# Learned estimates of DFT results for possibly hypothetical materials (not calculations)

compound & symmetry & case & theory & result \\
\hline
NaAgCdS2 & P3m1, No. 156 & - & ML-r²SCAN & modulus of rigidity 17.0 GPa \\
Y7ScP8Se21S3 & P-3m1, No. 164 & - & ML-r2SCAN+rVV10 & directionally averaged lattice thermal conductivity κ_l at 300 K for a monoisotopic composition (Peierls–Boltzmann equation, r2SCAN) 1.04 W/(m·K) \\
orthorhombic disilicon dinitride oxide (110)/tetragonal hafnium germanate (001) & - & - & ML-r2SCAN+rVV10 with HSE06 band edges & valence-band offset (Si2N2O minus HfGeO4) 1.78 eV \\
Rb2Li2GeO4 & P-1, No. 2 & (010)-oriented surface & ML-r2SCAN+rVV10 & valence band maximum below the vacuum level 3.52 eV \\